# A fitted model's guesses for known or invented materials (not first-principles results)

crystal; symmetry; theory; ε_inf
monoclinic Cs₃AsO₃S; P2₁/m; ML-HSE06; 2.8